Estimated by a model fitted to DFT

Within ML-predicted HSE06, interstitial P diffusion in GaN (P63mc) (wurtzite, charge +5) is found to have an energy barrier for diffusion (excluding formation) of 2.34 eV.